Machine-learning estimates, not calculations

Crystal, Method, Separation work [J/m²]
Cs2Se3(010) (Cmc21)/Nd2O2Se(01-11) (P-3m1) junction, ML-predicted r2SCAN+rVV10, 0.38